Task: estimate the ML-HSE06 result for Ag on the P site in AgFr2PS4 (space group P-1) (remark: further charges may be stable).
Answer: E(0/−) - E_VBM 1.1 eV